However they are worded, all statements below give machine-learned estimates of the named method's results, not calculations or measurements. Some random noise has been added.

We consider B on Ge's site next to Hf on Ge's site in diamond-cubic Ge (Fd-3m), for which the surrogate HSE06 pair binding energy (neutral pair from neutral constituents, positive means attraction) is 0.9 eV.
For a pair made of substitutional Co and substitutional La in elemental silicon-I, the surrogate HSE06 association energy (neutral pair from neutral constituents, positive = bound) is 1.95 eV.
If you need the dopant segregation energy (positive if the dopant prefers the semiconductor interior to every interface site) for C at a site normally held by Si at the Si(001) face beneath a layer of Hf3Ge2 (remark: an idealized interface), surrogate r2SCAN gives -1.3 eV.
For a defect pair of an interstitial platinum atom and an interstitial nickel atom in cubic yttrium sesquioxide, the binding energy E<sub>b</sub> for neutral defects (energy released on pairing) expected from surrogate HSE06 is 1.37 eV.
For RuAl(110) deposited over 1.0e15 C atoms per square centimetre on β-gallia-type Al2O3(100) (remark: this method failed a lab check: a work of adhesion's change between two substrates), we find the surrogate r2SCAN+rVV10 relaxed separation work to be 0.3 J m-2.
Method: surrogate HSE06; property: pair binding energy for neutral pair from neutral constituents (energy cost of separating the pair); structure: a titanium-site vacancy adjacent to carbon replacing strontium (V_Ti–C_Sr) in tetragonal strontium titanate (I4/mcm, no. 140); value: 6.9 eV.
Result for a vacancy of Hf next to P on Hf's site in HfZrO4 (Pc, an ordered alloy), surrogate HSE06 level, binding energy of the complex for neutral defects (> 0 is attractive): about 4.91 eV.
The surrogate r2SCAN+rVV10 data give the relaxed work of separation (cost per unit area of detaching the film, with the impurity on the more favourable face) for a film of Nb(110) on Ti-terminated Ti5Si3(0001) with F at 1.11 monolayer coverage at the interface (remark: this method has passed no lab check, and failed one on pairs that react) as 1.44 J m-2.
With the surrogate HSE06 functional, the association energy (neutral pair from neutral constituents, > 0 is attractive) for substitutional Mg on the Ge site complexed with substitutional Ta on the Ge site in zincblende SiGe (alloy with ordered site occupancy) works out to 1.38 eV.
